Estimates, from a fitted model

For each compound: ML-estimated θ_D [K]; ML-estimated bulk modulus [GPa]; ML-estimated mean atomic volume [Å³ per atom]
Re7Al3 = 394, 282, 14.36
Ag0.91Lu0.09 [Fm-3m] = 210, 98, 17.78
PtCaBa3O6 = 332, 106, 16.08
Y4IrSn = 239, 71, 26.3
Ir4Ga12Ca [Im-3] = 275, 122, 17.19
Mn0.31Fe2.69P [Pmmm] = 442, 163, 11.39
ZrZnIr = 281, 159, 16.97
SrSn3 = 196, 40.4, 28.2
NiRhSi = 411, 211, 12.14
NbDyB4 = 793, 228, 10.47
Ir0.9As0.84Se0.99Te0.01 = 343, 169, 17.58
V3Ca4O10 = 580, 159, 11.28
As13Sr = 234, 35.0, 23.8
RuGd2Si2 = 313, 96, 20.2
MnCaSi3 = 469, 86, 16.85
Ta2Si = 388, 221, 16.02
Mo0.33Ta0.67Se2 = 206, 49.8, 21.5
Tm4B3C4 [P-1] = 425, 139, 12.87
NiZn2Sr2Sb2O2 = 228, 62, 19.45
VCo5B4 = 636, 279, 8.74
AlSr3P3 = 312, 49.3, 26.7
SnZnRb2 = 145, 14.9, 39.5
AuHo5Rb = 156, 35.4, 31.8
FeReW = 387, 331, 13.79